Ni2FeO5In (P21/c) | ML-HSE | formation enthalpy: -1.53 eV/atom